| Compound | Space group | Method | K0 [GPa] |
|---|---|---|---|
| Y₂Rh₅Ga₂Bi | No. 127 | ML-r2SCAN | 146 |
| Ti5IrO12 | F222 | ML-r2SCAN+U | 214 |
| Ta₆IrGa₃ | No. 38 | ML-r2SCAN | 213 |
| CaMg₃Zn₂O₆ | No. 12 | ML-r2SCAN | 161 |